Estimates, from a fitted model

Columns: ML-estimated elastic constant c44 [GPa]; ML-estimated shear modulus [GPa]; ML-estimated highest optical phonon frequency [cm⁻¹]; ML-estimated formation energy [eV/atom]; ML-estimated Debye temperature θ_D [kelvins]
Ti0.88Ce0.12O2 (P4_2/nmc, No. 137): 60 71 818 -3.34 579
Ti0.85V0.15: 49 42 280 0.01 347
Na0.2Li0.8Cl: 20 19 252 -2.12 377
LiCuF4: 28 27 642 -2.15 387
P0.95Si0.05: 13 19 645 -0.05 344
Mg2Zn2FeH10: 30 34 1887 -0.15 506
Rb2PbBr4: 5.5 6.5 125 -1.54 121
Ti3P: 78 74 421 -0.89 413
SeS3 (P-42_1c, No. 114): 6.9 6.7 457 -0.01 167
CdI: 9 9 141 -0.51 123
AlSBr: 5.4 9 548 -1.39 192
CsRbTc2Cl10: 7.7 7.0 386 -1.40 156
NbNO4: 20 22 1362 -1.46 316
vanadium digermanide (VGe2): 100 110 288 -0.17 492
NbVW: 59 67 316 -0.04 324
Mn0.86Cr0.14: 100 71 316 -0.07 428
La4CoGa12: 46 46 240 -0.59 310
VCO3: 58 62 1407 -1.98 589
Mg0.5Mn0.5O: 110 90 470 -2.58 672
GdB2Rh2C: 51 70 1059 -0.61 383
HgSe0.98S0.02: 21 15 181 -0.23 146
Sm2EuCu2As2P2: 42 47 284 -1.12 277
K0.8Tl0.2InSe2 (I4/mcm, No. 140): 11 13 233 -0.95 167
Ni2SnO4: 90 74 693 -1.56 494